Estimated by a model fitted to DFT

With ML-r2SCAN+rVV10, we obtain for Ce(001) on TiSi2(010) (C54 structure) (remark: this method has passed no lab check, and failed one on pairs that react) a separation work of 2.8 J m-2.

Calculations on a P$\bar{6}$m2 MoC (10$\bar{1}$1)/P6$_3$/mmc MoTe$_2$ (0001) junction with ML-r2SCAN+rVV10 (remark: this method failed a lab check: work of separation) yield an ideal work of separation (W$_{sep}$) of 1.1 J m-2.

With ML-r2SCAN+rVV10, we obtain for an I4/mmm TiAl$_3$ (101)/I4/m Hf$_5$Te$_4$ (110) junction an ideal work of separation (W$_{sep}$) of 1.7 J m-2.

Calculations on baddeleyite-structured HfO$_2$ ($\bar{1}$11) covered by Ba (110) with ML-r2SCAN+rVV10 (remark: this method failed a lab check: a work of adhesion's change between two substrates) yield a separation work of 0.9 J m-2.

With ML-r2SCAN+rVV10, we obtain for a Fm$\bar{3}$m Au (111)/Fd$\bar{3}$m YNi$_2$ (110) junction an ideal work of separation (W$_{sep}$) of 3.3 J m-2.

With ML-r2SCAN+rVV10, we obtain for a Pm$\bar{3}$n V$_3$Si (110)/Pm$\bar{3}$m Ca$_3$PN (110) junction (remark: this method failed a lab check: work of separation) an ideal work of separation (W$_{sep}$) of 2.7 J m-2.

With ML-r2SCAN+rVV10, we obtain for a P6$_3$/mmc Tc (10$\bar{1}$0)/P4/mbm V$_3$B$_2$ (100) junction an ideal work of separation (W$_{sep}$) of 5.7 J m-2.

Calculations on a P4/mmm FeNi (101)/R$\bar{3}$m LiPb (11$\bar{2}$0) junction with ML-r2SCAN+rVV10 yield an ideal work of separation (W$_{sep}$) of 2 J m-2.